| Crystal | Symmetry | Functional | Remark | Result |
|---|---|---|---|---|
| Pt3Te4/ZnO(0001) interface | - | ML-r²SCAN with HSE06 band edges | this method failed a lab check | hole barrier 3.03 eV |
| SrCa2Pd6Au3 | R-3m | ML-r2SCAN meta-GGA | - | absorption of a small sphere in water (400 to 700 nm) 20.5 μm²/μm³ |
| Ba6Al3Zn3Pt2 | P-1 | ML-r2SCAN meta-GGA | - | Poisson ratio 0.307 |
| CuTiMo4 | P2/m | ML-r2SCAN meta-GGA | - | daylight through a 10 nm film 14.0 % |
| Tb5Zn4In | P4/mmm | ML-r2SCAN meta-GGA | - | universal anisotropy index 1.11 |
| Al2TcMo6W2 | I-42m | ML-r2SCAN meta-GGA | - | interband ε2 (0.5 eV) 84 |
| Nd2BiO2 | I4/mmm | ML-r2SCAN meta-GGA | - | universal anisotropy index 0.74 |
| FeScBi2O6 | R3 | ML-r²SCAN+U and HSE06 | - | largest harvesting figure 39.61 GPa |
| Ca2ZnInSb5Pd13 | P-6m2 | ML-r2SCAN meta-GGA | - | interband ε2 (0.5 eV) 75 |
| BaCu2O2 | I212121 | ML-PBE0 | - | magnetic moment 0.000 μB/atom |
| TiZr3Sn2C2 | P3m1 | ML-r2SCAN meta-GGA | - | cohesive energy 6.29 eV/atom |
| Ga3Sn2 | P-3m1 | ML-r2SCAN meta-GGA | - | least unscreened plasma energy over polarisations 8.14 eV |